Approximate values from a learned model for known or invented materials (not calculations).

ML-HSE06 predicts that a Nb vacancy (V_{Nb}) in trigonal Nb3SCl7 (#156) (remark: further charges may be stable) has an acceptor ionization energy (0/1−) of 1.0 eV. ML-r²SCAN+rVV10 with HSE06 band edges predicts that Zn on the Te site (Zn_{Te}) in orthorhombic ZnCdTe2 (#31) (remark: further charges may be stable) has an acceptor ionization energy (0/1−) of 1.3 eV. ML-HSE06 predicts that Ge on the Se site (Ge_{Se}) in orthorhombic Mg2GeSe4 (#62) (remark: further charges may be stable) has an acceptor ionization energy (0/1−) of 1.9 eV. ML-r²SCAN+rVV10 with HSE06 band edges predicts that a S vacancy (V_{S}) in hexagonal TcWSe2S2 (#187) (remark: further charges may be stable) has an acceptor ionization energy (0/1−) of 0.9 eV. ML-r²SCAN+rVV10 with HSE06 band edges gives a Sn vacancy (V_{Sn}) in alpha-tin(II) telluride (remark: further charges may be stable) an acceptor ionization energy (0/1−) of 0.0 eV. ML-HSE06 gives O on the F site (O_{F}) in rhombohedral YOF (yttrium oxyfluoride) (#166) (remark: further charges may be stable) an acceptor ionization energy (0/1−) of 1.1 eV. ML-HSE06 gives Mg on Y's site in YAl3C3 (P63/mmc) (remark: further charges may be stable) an acceptor ionization energy (0/1−) of 0.0 eV. ML-r²SCAN with HSE06 band edges predicts that Li on Mg's site in MgGe2O5 (P-1) (remark: further charges may be stable) has an acceptor ionization energy (0/1−) of 1.5 eV.